Machine-learning estimates, not calculations

{"formula": "3C-SiC", "case": "Mn diffusing interstitially, q = +3", "xc": "ML-estimated HSE06", "migration barrier [eV]": 3.24}